Values estimated by a neural network for real and hypothetical materials (not simulated directly):

Crystal & Space group & Functional & Reflectance at 650 nm [%] \\
\hline
V₄As & I4/m & ML-r²SCAN & 58 \\